Rough figures, taken from calculations and perturbed at random

HfZrO4 (Pc), vacancy on the Hf sublattice and the V_O defect side by side, an ordered alloy
functional: approximate HSE06
remark: the host may rearrange around v_Hf–v_O(+2); a lower state of v_Hf–v_O(+2) may be missing; v_Hf(0) can rearrange into a lower defect; the host may rearrange around v_Hf(0); v_Hf can rearrange into a lower defect
binding energy of the +2 complex: 1.21 eV

4H-SiC, single Cl atom replacing C and P on the Si sublattice on neighbouring sites
functional: approximate HSE06
remark: Cl_C–P_Si(+4) may not be converged
stabilization energy of the pair in Cl_C(+3) + P_Si(+1) → Cl_C–P_Si(+4): -2.23 eV

monoclinic HfO2 (P21/c), Sc_Hf substitutional defect and Mg at a site normally held by Hf on neighbouring sites
functional: approximate HSE06
binding energy (positive if they attract) (Mg_Hf(0) + Sc_Hf(-1) → Mg_Hf–Sc_Hf(-1)): 0.15 eV

wurtzite GaN, complex of Sc on the Ga site and a missing Ga atom
functional: approximate HSE06
remark: Sc_Ga–v_Ga can rearrange into a lower defect
energy released by the reaction Sc_Ga(0) + v_Ga(-1) → Sc_Ga–v_Ga(-1): 0.53 eV